Neural-network predictions for materials that may not exist (not calculations)

According to ML-r2SCAN meta-GGA, rhombohedral Bi<sub>7</sub>Ni<sub>8</sub>RuY<sub>8</sub> (R-3, #148) has a formation energy from the elements of -0.55 eV per atom.
According to ML-r2SCAN meta-GGA, Ca3Mg3Si2O10 (I4/mcm) has a mean linear CTE at 300 K of 10.8 ×10⁻⁶ K⁻¹.
According to ML-r2SCAN and HSE06, monoclinic Gd<sub>2</sub>O<sub>5</sub>Si has an electronic part of the relative permittivity (ε<sub>el</sub>) of 3.50.
According to ML-r2SCAN meta-GGA, rhombohedral BrNSr<sub>2</sub> (R-3m, #166) has a bulk modulus B of 48.9 GPa.
At the ML-HSE06 hybrid DFT level, orthorhombic Sc<sub>3</sub>Se<sub>4</sub> (Cmmm, #65) shows a predicted electronic band gap of 0.00 eV.
At the ML-r2SCAN meta-GGA level, tetragonal Au<sub>3</sub>Ba<sub>2</sub>Ga<sub>4</sub>Hg (P-4m2, #115) shows a predicted electronic band gap of 0.00 eV.
According to ML-r2SCAN+rVV10 on a learned potential's paths, Ca vacancy (Vac<sub>Ca</sub>) diffusion in hexagonal Ca<sub>7</sub>Cu<sub>2</sub>Se<sub>10</sub>Ti (P6<sub>3</sub>mc, #186) (ion charge: 2, path: the easiest) has a migration barrier of 0.81 eV.
According to ML-r2SCAN meta-GGA, tetragonal Hf<sub>5</sub>WZr<sub>4</sub> (P4/mmm, #123) has a shear modulus μ of 45.4 GPa.
According to ML-r2SCAN meta-GGA, W4AlSe8 (F-43m) has a ħω_p of 0.97 eV.
At the ML model of a dielectric-dependent hybrid + SOC level, the interface of PbSn<sub>0.25</sub>Zr<sub>0.75</sub>O<sub>3</sub> with SrTi<sub>0.25</sub>Zr<sub>0.75</sub>O<sub>3</sub>, coherently strained to (001)-oriented SrHf<sub>0.5</sub>Ti<sub>0.5</sub>O<sub>3</sub> (remark: this method failed a lab check) shows a VBO (first layer − the second layer) of 1.08 eV.
According to ML-r2SCAN+rVV10, the CrCu<sub>2</sub>S<sub>4</sub> homobilayer (remark: this method failed a lab check) has an ideal work of separation of 0.321 J m-2.
At the ML-r2SCAN+rVV10 with HSE06 band edges level, Fe on In's site in La2CuInSe4 (Cmcm) (remark: further charges may be stable) shows an ε(0/-) − E<sub>v</sub> of 1.27 eV.